Estimates for ideal, clean interfaces

surrogate r2SCAN+rVV10 predicts that Ir(001) on InTaO4(010) (wolframite structure) (remark: this method failed a lab check: a work of adhesion's change between two substrates) has a work of separation (WoS) of 1.69 J m-2.